# Machine-learning estimates for possibly hypothetical materials

| Crystal | Space group | Theory | Remark | Result |
|---|---|---|---|---|
| IrTe2/AlGaN2(000-1) Schottky junction | - | ML-r2SCAN with HSE06 band edges | this method failed a lab check | φ_Bn 3.1 eV |
| Be2Zn4Cd13Se15S4 | R3m | ML-r²SCAN | - | static dielectric constant ε_0 10 |